Surrogate-model predictions

At the estimated r²SCAN+rVV10 level, P63/mmc Cd(0001) on P4/nmm ZrSiSe(001) shows a W_sep of 0.5 J/m^2.

At the estimated r²SCAN+rVV10 level, Y(0001) on TiSi(210) (FeB structure) (remark: this method has passed no lab check, and failed one on pairs that react) shows a W_sep of 2.6 J/m^2.

At the estimated r²SCAN+rVV10 level, a film of Mo (110) on B6As (01-12) (remark: this method failed a lab check: work of separation) shows a W_sep of 3.9 J/m^2.

At the estimated r²SCAN+rVV10 level, a film of Zr5Te6 (11-20) on TmAu (100) shows a W_sep of 2.1 J/m^2.

At the estimated r²SCAN+rVV10 level, Fm-3m HgF2(110) on R-3c GaF3(10-14) shows a W_sep of 0.9 J/m^2.

At the estimated r²SCAN+rVV10 level, the Ga (010)/thortveitite-type Y2Si2O7 (111) interface (remark: this method failed a lab check: a work of adhesion's change between two substrates) shows a W_sep of 0.6 J/m^2.

According to estimated r²SCAN+rVV10, a film of CdBr2 (0001) [4H polytype] on Ca3GeO (110) has a W_sep of 0.6 J/m^2.

At the estimated r²SCAN+rVV10 level, Zn(0001) on C(001) (diamond structure) (remark: this method failed its lab check) shows a W_sep of 1.6 J/m^2.

At the estimated r²SCAN+rVV10 level, a film of Pd3Te2 (010) on LaLuO3 (001) (remark: this method failed a lab check: work of separation) shows a W_sep of 1 J/m^2.

At the estimated r²SCAN+rVV10 level, a film of Pd7Se4 (010) on Ti5Si3 (10-10) shows a W_sep of 4.2 J/m^2.

At the estimated r²SCAN+rVV10 level, a film of Zr (0001) on BaF2 (111) (remark: this method failed a lab check: work of separation) shows a W_sep of 0.9 J/m^2.

According to estimated r²SCAN+rVV10, the Fe (110)/rutile-type MgF2 (110) interface (remark: this method failed a lab check: a work of adhesion's change between two substrates) has a W_sep of 1 J/m^2.